formula & theory & remark & electron barrier [eV] \\
\hline
Pm-3m Ni3Ge(100) on top of Pnma LaScO3(100) & ML-r²SCAN+rVV10 with HSE06 band edges & this method failed a lab check & 2.38 \\
Pnma IrSi(101) on Pmc21 AlGaN2(010) [wurtzite (10-10)] & ML-r²SCAN+rVV10 with HSE06 band edges & this method failed a lab check & 1.95 \\